At the ML-DFT-r2SCAN level, MgSi3Ge12Ir12Rh4 (P222, #16) shows a free-carrier plasma frequency of 3.1 eV.
According to ML-DFT-r2SCAN, CuIr2Fe3 (Fddd, #70) has a free-carrier plasma frequency of 3.5 eV.
At the ML-DFT-r2SCAN level, AgCu3In12Al4Sc2 (Pmm2, #25) shows a free-carrier plasma frequency of 4.6 eV.
According to ML-DFT-r2SCAN, Ag3V4Ba3 (Pmma, #51) has a free-carrier plasma frequency of 1.7 eV.
At the ML-DFT-r2SCAN level, BaCuSi (Pbcm) shows a free-carrier plasma frequency of 2.5 eV.
At the ML model of the bands' velocities (r2SCAN, with PBEsol's spin-orbit correction) level, BaCu2Al3 (P6/mmm) shows a r2SCAN plasma frequency of 5.0 eV.
At the ML-DFT-r2SCAN level, Sc4Mn6Ga9RuAu3 (Pmm2) shows a free-carrier plasma frequency of 2.6 eV.
According to ML-DFT-r2SCAN, ScPd5 (Cmmm) has a free-carrier plasma frequency of 4.5 eV.
According to ML-DFT-r2SCAN, ordered Hf0.5Zr0.5B2 (Pmmm, #47) has a free-carrier plasma frequency of 4.6 eV.
At the ML-DFT-r2SCAN level, Y3B (I4/mmm) shows a free-carrier plasma frequency of 2.2 eV.
At the ML-DFT-r2SCAN level, Nb5Ir4Sr (P4/mmm) shows a free-carrier plasma frequency of 5.1 eV.
According to ML-DFT-r2SCAN, In7AgSr2 (P-4m2, #115) has a free-carrier plasma frequency of 4.2 eV.